{"formula": "Mg2Tm3Te4", "sg": "#12", "xc": "ML-r2SCAN", "density of electronic states at εF [per eV per atom]": 0.37}
{"formula": "AcCsO2", "sg": "#194", "xc": "ML-r2SCAN", "estimated minimum vertical gap between the valence and conduction bands [eV]": 3.1}
{"formula": "cubic InAs(110) deposited on pyroxene-type BiGaO3(001)", "xc": "ML-r²SCAN+rVV10", "shortest interatomic distance across the interface [angstrom]": 2.1}
{"formula": "Cr2AuF6", "sg": "#5", "xc": "ML-r²SCAN+U", "estimated aV (lowest direct gap) [eV]": 0.2}
{"formula": "TiSeO4", "sg": "#109", "case": "at a temperature of 300 K", "xc": "ML-r2SCAN", "median MFP of heat-carrying phonons [nm]": 5}
{"formula": "In3PdLa2", "sg": "#25", "xc": "ML-r2SCAN", "solar absorptance of an opaque sample [%]": 45}
{"formula": "CuZn(110)–MgB-terminated MgB2(10−14) interface", "xc": "ML-r²SCAN+rVV10", "interface distance d_int [angstrom]": 1.6}
{"formula": "AlSb/GaAsP (P fraction 0.3125) interface on a (001) GaSb substrate", "xc": "ML-HSE06 + SOC", "estimated bandgap of the second layer [eV]": 0.30}
{"formula": "F4MnSi2Pd7", "sg": "#1", "xc": "ML-r2SCAN", "cv at 298 K [kJ/(kg K)]": 0.34}
{"formula": "Eu4P2O", "sg": "#139", "xc": "ML-r²SCAN+rVV10", "interband ε2 at 0.5 eV": 17}
{"formula": "PrLi2BO4", "sg": "#121", "xc": "ML-r2SCAN", "bulk modulus under hydrostatic loading [GPa]": 139}
{"formula": "TiNb5Sn2", "sg": "P-4m2", "xc": "ML-r2SCAN", "absorption cross section per unit volume of a small sphere in water from 700 to 1350 nm [μm²/μm³]": 4.4}
{"formula": "K2PbSe2O8 (01-12) surface", "sg": "#166", "xc": "ML-r2SCAN", "half the trace of the surface stress tensor (tensile positive) [N/m]": 0.5}
{"formula": "WV3La4O16", "sg": "#14", "xc": "ML-r²SCAN+U", "E(next same-spin CB) − E(lowest CB) [eV]": 0.0}
{"formula": "HfMg2O4", "sg": "#91", "xc": "ML-r2SCAN", "formation energy with SOC [eV/atom]": -3.3}
{"formula": "ZrC2O6", "sg": "#2", "xc": "ML-r2SCAN", "lattice vibrational free energy at 600 K [meV atom⁻¹]": 16}